A fitted model's guesses (not simulated directly)

## Y2BBiO6 (space group P21/c)
ML-HSE06 results
high-frequency dielectric constant ε∞: 4.29

## SrLaVMoO6(010) surface (space group P21/c)
ML-r²SCAN results
ΔE_H2O* (r2SCAN): -1.14 eV

## non-crystalline germanium-arsenic-tellurium-selenium (42 at.% Ge, 12 at.% As, 17 at.% Te and 29 at.% Se)
ML-r²SCAN results
remark: a learned potential made the glass
static k value: 20.4

## AgInF5 (space group Immm)
ML-r2SCAN and HSE06 results
total (electronic + ionic) dielectric constant: 6.44

## Pt (100) grown on AlAs (111)A
ML-r2SCAN+rVV10 results
remark: this method failed a lab check
ideal work of separation: 3.56 J/m^2

## ZrSi8Sn3O24 (space group Pbca)
ML-r²SCAN results
electron effective mass: 0.58 m_e

## LaRh3(BO3)4 (space group R32)
ML-r2SCAN+U results
E_form: -2.20 eV atom⁻¹

## Pt2Ru3 (space group P4/nmm), (103) surface
ML-r²SCAN results
work function: 5.17 eV

## Sr2Au2GaAl3 (space group Cm)
ML-r²SCAN results
G-modulus: 36.2 GPa

## Rh (111)/zinc blende-structured BP (110)
ML-r2SCAN+rVV10 with HSE06 band edges results
electron injection barrier: 1.48 eV

## Mg3HgSe4 (space group P-43m), Au_Mg center
an ML model of the study of a defect (r2SCAN+rVV10, against HSE06's band edges, with one trapped carrier's self-interaction removed) results
remark: further charges may be stable
defect formation energy for a midgap Fermi level, minimized over the allowed atomic chemical potentials: 1.02 eV

## GaSi3C3N(11-20) surface (space group R3m)
ML-r²SCAN results
ionization potential (IP): 5.31 eV